Surrogate-model predictions for materials that may not exist:

With ML-r²SCAN+rVV10 with HSE06 band edges, we obtain for V(110) deposited on Li2CO3(001) (zabuyelite structure) a Schottky barrier to the conduction band of 2.58 eV.

Calculations on BaAg2Br4 (I-42d) with ML-r²SCAN+rVV10 yield a modulus of rigidity of 7.3 GPa.

With ML-r²SCAN, we obtain for amorphous SiO2/HfO2 with a mixed-oxide dipole layer (50% Ce, 50% La) (remark: a learned potential made the glass; this method failed a lab check; the HfO2 is largely crystalline) a ΔVt of -0.541 V.

With ML-r²SCAN with HSE06's shift, we obtain for amorphous ZrO2/Ga2O3-doped SnO2 (9.6 mol% ZrO2 and 6.4 mol% Ga2O3) (remark: a learned potential made the glass; this method failed a lab check) a predicted optical band gap Eg from the Tauc plot of 2.57 eV.

With ML-r²SCAN with HSE06 band edges, we obtain for a Li_Zn center in orthorhombic Dy2ZnS4 (Pnma) (remark: further charges may be stable; 4f levels left out) a charge-state transition level (0/-1) referenced to the VBM of 0.33 eV.

Calculations on P-421m BaS3(101) on I-42d CuGaS2(110) with ML-r²SCAN+rVV10 with HSE06 band edges yield a valence-band offset (BaS3 minus CuGaS2) of -0.43 eV.

With ML-r²SCAN, we obtain for the (0001) surface plane of hexagonal Sc2Nb3Ge3 (P63/mcm) a work function of 3.21 eV.

Calculations on orthorhombic BePt3O2 (Ima2) with ML-r²SCAN yield a bulk elastic modulus of 207 GPa.

Calculations on triclinic C11H15NO (P-1) with ML-r²SCAN (remark: without LO-TO splitting) yield a highest-frequency Γ mode without LO–TO splitting of 3162 cm^-1.

With ML-r²SCAN, quasi-harmonic to first order, we obtain for orthorhombic Y3MnGa12Rh (Amm2) a mean linear thermal expansion coefficient at 300 K from r2SCAN of 15.1 ×10⁻⁶ K⁻¹.

With ML-r²SCAN, we obtain for triclinic BaCa8MgAg (P-1) a bare plasma frequency ωpl of 2.26 eV.

With ML-r²SCAN, we obtain for orthorhombic Sr4ZnCd3Te3SeO4 (Cmc21) a static dielectric constant ε0 of 12.8.

With ML-r²SCAN, we obtain for Sc16Cu8Te4Rh3Au (P63/mmc) a bulk elastic modulus of 89 GPa.

With ML-r²SCAN with HSE06 band edges, we obtain for a Bi_Cu center in monoclinic Bi3CuO5 (P21/m) (remark: further charges may be stable) a charge-state transition level (0/-1) referenced to the VBM of 1.93 eV.

Calculations on rhombohedral Ni8Sn (R-3) with ML-PBEsol yield an intrinsic resistivity at 300 K of 6.5 μΩ-cm.

With ML-r²SCAN+rVV10, we obtain for tetragonal NaInSe2 (I41/amd) an electron effective mass m* of 0.238 m_e.

With ML-r²SCAN, we obtain for a-Ga0.54Y0.46O1.5 (remark: a learned potential made the glass) a formation energy per atom (ΔEf) of -2.90 eV/atom.

With ML-r²SCAN, we obtain for orthorhombic Li3MgSn16Ir4 (Pmm2) a bare plasma frequency ωpl of 3.09 eV.

With ML-RPBE, we obtain for the (201) surface plane of orthorhombic MoAl4 (Cmmm) an Ead of H using RPBE of -0.39 eV.

With ML-r²SCAN with hybrid band edges, we obtain for the a-La0.5Si0.5O1.5N0.17/GaN interface (remark: a learned potential made the glass; this method failed a lab check) a CBO (La0.5Si0.5O1.5N0.17 minus GaN) of 2.53 eV.

With ML-r²SCAN+rVV10, we obtain for hexagonal LuMgTiH7 (P-62m) a modulus of rigidity of 57 GPa.

With ML-r²SCAN+U+rVV10, we obtain for rhombohedral RbWCl6 (R3m) an electron effective mass m* of 3.6 m_e.

Calculations on cubic Pb3SnSe4 (Pm-3n) with ML-r²SCAN+rVV10 yield a formation energy from the elements of -0.51 eV/atom.

Calculations on a-B2O3-GeO2 (31.9 mol% GeO2, balance B2O3) with ML-r²SCAN with HSE06's shift (remark: a learned potential made the glass; this method failed a lab check) yield a predicted optical band gap Eg from the Tauc plot of 6.49 eV.